Properties predicted by machine learning for known or invented materials (not simulated directly).

ML-r2SCAN+rVV10 run on C₃H₄F₃AgO [P4̄m2, #115] finished: distance to the next valence band = 0.006 eV
ML-r2SCAN+rVV10 run on Ba₂GeS₄ [Ama2, #40] finished: distance to the next valence band = 0.006 eV
ML-DFT-r2SCAN run on Cd₂As₄PdPtO₁₆ [Imm2, #44] finished: distance to the next valence band = 0.136 eV
ML-DFT-r2SCAN run on BaMg2V2O8 [R-3] finished: distance to the next valence band = 0.007 eV